None of the values below was calculated or measured; each is a machine-learned estimate of what the named method would yield. Some random noise has been added.

Estimated r²SCAN puts the interfacial dopant segregation energy for arsenic on a host lattice site at the junction of a-Y2O3 and SiGe(100) (remark: an idealized interface; a learned potential made the glass) at about -0.8 eV.
Note that the estimated r²SCAN energy of segregation (dopant at the optimal interface site minus dopant in the semiconductor) for a substitutional aluminum atom in the interfacial region of a-Lu2O3/Ge(100) (remark: an idealized interface; a learned potential made the glass) is -1.8 eV.
The value we adopt for the estimated r²SCAN dopant segregation energy (positive if the dopant prefers the semiconductor interior to every interface site) of LaZn4 on Si(100) with a substitutional boron atom at the interface (remark: an idealized interface) is about -0.50 eV.
As for an extra ruthenium atom between lattice sites placed at the ZrGe2-on-Ge(100) interface (remark: an idealized interface), the segregation energy with estimated r²SCAN comes out at -3.1 eV.
The bulk-to-interface segregation energy obtained with estimated r²SCAN for ScGe on Si(110) with a single palladium interstitial at the interface (remark: an idealized interface) is about -1.62 eV.
The entry for phosphorus occupying one Si site at the interface of Os (hcp) on SiGe(100) (remark: an idealized interface) records the estimated r²SCAN interfacial segregation energy as -0.82 eV.
The estimated r²SCAN prediction for the best-site segregation energy (interface minus semiconductor interior) of the Li_i defect where Pt3In (relaxed from COD 9009698) meets Si(100) (remark: an idealized interface) is about -1.0 eV.
Entry for phosphorus on the Si sublattice where Y5Ge3 meets Si(100) (remark: an idealized interface): estimated r²SCAN segregation energy (final minus initial energy as the dopant leaves the semiconductor interior for the best interface site) = about -1.4 eV.
If estimated r²SCAN is used for gallium on the Si sublattice at an interface site in the TaN (rock salt)/SiGe(110) stack (remark: an idealized interface), the resulting segregation energy is -0.18 eV.
For the segregation energy (energy change on moving the dopant from inside the semiconductor to its most stable interface site) of antimony occupying one Si site at the junction of TaRh3 and Si(110) (remark: an idealized interface), estimated r²SCAN yields -0.9 eV.
